| Crystal | Symmetry | System | Method | Formation energy [eV] |
|---|---|---|---|---|
| NaGa2RuO6 | P21/c | neutral O vacancy, O-rich | ML-DFT (r2SCAN) | 3.2 |
| Al8 C3 N4 | R3m | neutral N monovacancy (VN), N-rich | ML-DFT (r2SCAN) | 4.3 |
| Hf1 Li1 Se4 Tm1 | P4122 | neutral Tm monovacancy (VTm), Tm-rich | ML-r2SCAN+rVV10 | 8.4 |
| Au1 Cu2 Y4 Zn1 | P21 | neutral Cu monovacancy (VCu), Cu-rich | ML-DFT (r2SCAN) | 0.8 |
| Ag2 Ge1 Hg1 Se4 | I-42m | neutral Ag monovacancy (VAg), Ag-rich | ML-r2SCAN+rVV10 | 0.3 |
| Ba1 Ca4 Ge3 | P4/mmm | neutral Ca monovacancy (VCa), Ca-rich | ML-DFT (r2SCAN) | 1.8 |
| As1 Mo1 Ta1 | P4/nmm | neutral Ta monovacancy (VTa), Ta-rich | ML-DFT (r2SCAN) | 1.6 |
| Ge2 Mn1 Pd3 | Pmc21 | neutral Mn monovacancy (VMn), Mn-rich | ML-DFT (r2SCAN) | 1.0 |
| La3 N3 Na2 Zn2 | I4/mmm | neutral N monovacancy (VN), N-rich | ML-DFT (r2SCAN) | 2.5 |
| Co4 Fe8 Ga3 Ir9 | I4/m | neutral Co monovacancy (VCo), Co-rich | ML-DFT (r2SCAN) | 1.2 |
| As3 Li1 O9 Sr1 | P-1 | neutral As monovacancy (VAs), As-rich | ML-DFT (r2SCAN) | 7.8 |
| K3LiPu2O6 | C2/m | neutral O vacancy, O-rich | ML-r2SCAN+rVV10 | 5.6 |
| Hg1 O4 Sb2 | P42/mbc | neutral Hg monovacancy (VHg), Hg-rich | ML-r2SCAN+U | 2.9 |
| Hf1 Se1 Ti3 | Pnma | neutral Hf monovacancy (VHf), Hf-rich | ML-DFT (r2SCAN) | 3.0 |
| Ni1 Pt3 W2 | Pma2 | neutral Ni monovacancy (VNi), Ni-rich | ML-DFT (r2SCAN) | 1.8 |
| Hg3 S5 Ti1 | I4/mcm | neutral S monovacancy (VS), S-rich | ML-r2SCAN+rVV10 | 1.0 |
| Co3 K2 Se4 | Fmmm | neutral Se monovacancy (VSe), Se-rich | ML-r2SCANh | 3.0 |
| Bi1 In3 Te6 | P-1 | neutral Te monovacancy (VTe), Te-rich | ML-r2SCAN+rVV10 | 1.3 |
| Ba6 Bi3 Na1 Sr1 Te3 | R3 | neutral Te monovacancy (VTe), Te-rich | ML-r2SCAN+rVV10 | 4.6 |
| Nb6 O7 V2 | Fm-3m | neutral vanadium monovacancy (v_V), V-rich | ML-DFT (r2SCAN) | 1.1 |
| Au3 Se4 | Fd-3m | neutral Se monovacancy (VSe), Se-rich | ML-DFT (r2SCAN) | 0.9 |
| Hf2 S7 Y2 | Fd-3m | neutral S monovacancy (VS), S-rich | ML-DFT (r2SCAN) | 3.4 |
| Bi7 Ge2 Te2 | Imm2 | neutral Bi monovacancy (VBi), Bi-rich | ML-DFT (r2SCAN) | 0.0 |
| La2ScGa11Rh | P4/mmm | neutral Ga vacancy, Ga-rich | ML-DFT (r2SCAN) | 0.6 |
| Ga1 Hf1 Pt2 | P4/mmm | neutral Hf monovacancy (VHf), Hf-rich | ML-DFT (r2SCAN) | 2.0 |
| Zn4MnS5 | Cm | neutral S vacancy, S-rich | ML-r2SCAN+rVV10 | 4.0 |
| Ba2 Fe1 O6 W1 | I4/mmm | neutral O monovacancy (VO), O-rich | ML-DFT (r2SCAN) | 5.5 |
| La1 N6 Nb1 Ta2 | P21/c | neutral Ta monovacancy (VTa), Ta-rich | ML-DFT (r2SCAN) | 8.2 |
| ordered K1.5Na0.5Mo3Se4 | P-1 | neutral Se monovacancy (VSe), Se-rich | ML-r2SCANh | 3.5 |
| O5 W4 | Cmmm | neutral O monovacancy (VO), O-rich | ML-DFT (r2SCAN) | 4.8 |
| N3 Ti4 | C2/m | neutral N monovacancy (VN), N-rich | ML-DFT (r2SCAN) | 3.8 |
| Al6 N3 O1 | P1 | neutral O monovacancy (VO), O-rich | ML-DFT (r2SCAN) | 5.3 |